Estimated by a model fitted to DFT

At the ML-estimated DFT-HSE06 level, Cr<sub>i</sub>–C<sub>i</sub> in silicon (Si) (remark: shallow levels aren't counted) shows an E<sub>CBM</sub> - E(0/1+) of 0.89 eV. According to ML-DFT-HSE06, Re<sub>Ga</sub>–Be<sub>Ga</sub> in gallium nitride (GaN) (remark: shallow levels aren't counted) has an E<sub>CBM</sub> - E(1−/0) of 0.23 eV. According to ML-estimated DFT-HSE06, Ga<sub>Zr</sub>–Ba<sub>Zr</sub> in m-zirconia (remark: shallow levels aren't counted) has an E<sub>CBM</sub> - E(3−/1−) of 3 eV. According to surrogate DFT-HSE06, F<sub>O</sub>–As<sub>Hf</sub> in m-hafnium oxide (remark: shallow levels aren't counted) has an E<sub>CBM</sub> - E(4−/2−) of 0.28 eV.